1. orthorhombic Mg2BO3Br (Pnma), bromine vacancy (V_{Br}): ML-DD-RSH-CAM (remark: further charges may be stable) (0/-1) thermodynamic transition level above the valence band edge 6.41 eV
2. tetragonal Zn3CaGeN4 (I41/a), nitrogen vacancy (V_{N}): ML-DD-RSH-CAM (remark: further charges may be stable) (0/-1) thermodynamic transition level above the valence band edge 2.86 eV
3. cubic Na3CN5 (Pm-3m), interstitial sodium (Na_{i}): ML-HSE06 (remark: further charges may be stable) (0/-1) thermodynamic transition level above the valence band edge 3.94 eV
4. triclinic Sn2CdBeP4 (P-1): ML-r2SCAN and r2SCAN+rVV10 ε(0) 12.8
5. BaxPb1−xSnO3 (x = 0.5)–KTaO3 heterointerface on KSbO3(001): an ML model of a dielectric-dependent hybrid + spin-orbit coupling (remark: this method failed a lab check) valence band step from KTaO3 to Ba0.5Pb0.5SnO3 0.41 eV
6. orthorhombic C4H9Br2NO2 (P212121), (011) slab: ML-r2SCAN+rVV10 VBM depth below vacuum 6.32 eV
7. rhombohedral PdOs15B16 (R3): ML-r2SCAN, quasi-harmonic to first order average linear CTE at 300 K (r2SCAN) 4.4 ppm/°C
8. AlAs1−xPx (x = 0.8125)–In0.125Ga0.875As0.875Sb0.125 heterointerface on In0.3125Ga0.6875As(110): ML-HSE06 + spin-orbit coupling (remark: this method failed a lab check) conduction band step from AlAs0.1875P0.8125 to In0.125Ga0.875As0.875Sb0.125 -0.14 eV
9. orthorhombic SnMn2SiO6 (I212121): ML-r2SCAN+U E_form -2.31 eV per atom
10. amorphous Ge16S49Se27Si8: ML-r2SCAN+D3 (remark: a learned potential made the glass) per-atom formation energy -0.24 eV per atom
11. orthorhombic Y4C5(010) on a tetragonal CdZnTe2(001) [zincblende (100)] substrate, coincidence cell 4: ML-r2SCAN+rVV10 with HSE06 band edges (remark: this method failed a lab check) Ec − EF at the interface 0.48 eV
12. cubic AuMnLiAs (F-43m): ML-r2SCAN incompressibility 82 GPa
13. IrTe2 in contact with ZnS(110): ML-r2SCAN with HSE06 band edges (remark: this method failed a lab check) Ec − EF at the interface 1.97 eV
14. orthorhombic Ba15Si2Ge3O5 (Pnma), (201) slab, from the bulk band edges: ML-r2SCAN+rVV10 VBM depth below vacuum 2.17 eV
15. NaHo2Ge3RhO11 (Cc): ML-r2SCAN and HSE06 optical dielectric constant 3.56
16. tetragonal Co9KGe4 (I4/mcm), (001) slab: ML-RPBE adsorption energy of atomic nitrogen at the GGA-RPBE level -0.04 eV
17. orthorhombic CuBS2 (Pca21), (010) slab, from the bulk band edges: ML-r2SCAN VBM depth below vacuum 5.30 eV
18. hexagonal dicobalt phosphide (P-6), (0001) slab: ML-r2SCAN+rVV10 E_vac − EF 4.56 eV
19. InxGa1−xSb (x = 0.0625)–InAs heterointerface on InP(110): ML-HSE06 + spin-orbit coupling (remark: this method failed a lab check) conduction band step from In0.0625Ga0.9375Sb to InAs -0.73 eV
20. tetragonal Nb4ZrSr2O9 (P4/mmm): ML-r2SCAN E_form -2.94 eV per atom
21. orthorhombic Fe5Sc2C4 (Fmmm), (101) slab: ML-r2SCAN surface energy γ 1.88 J/m^2
22. monoclinic Sn2CuLa2 (C2/m): ML-r2SCAN incompressibility 63 GPa
23. crystalline MoTiN2/a-HfO2: ML-r2SCAN (remark: a learned potential made the glass; this method failed a lab check) effective metal work function 3.83 eV
24. cubic Ag2Cs7SbO5 (Pn-3): ML-r2SCAN incompressibility 21.5 GPa
25. Dy2Mn3Sb3O14 (C2/m): ML-r2SCAN+U E_form -2.40 eV per atom
26. orthorhombic VB(010) on a tetragonal InGaP2(112) [zincblende (110)] substrate: ML-r2SCAN+rVV10 with HSE06 band edges (remark: this method failed a lab check) Ec − EF at the interface 0.97 eV
27. Sr2Y2BiSbO9 (P21): ML-HSE06 estimated energy gap 4.45 eV
28. crystalline W3AlC4/a-Al2O3: ML-r2SCAN (remark: a learned potential made the glass) work of adhesion Wad for rigid separation 1.39 J/m^2
29. antiperovskite TlNd3C, (100) slab: ML-r2SCAN E_vac − EF 2.77 eV
30. orthorhombic CuPd4W (Pmmm), (110) slab: ML-r2SCAN E_vac − EF 4.99 eV
31. orthorhombic IrPd7B16 (Imm2): ML-r2SCAN incompressibility 234 GPa
32. amorphous Al0.7Mg0.25Ge0.05O1.4: ML-r2SCAN+rVV10 (remark: a learned potential made the glass) energy of formation ΔEf -3.07 eV per atom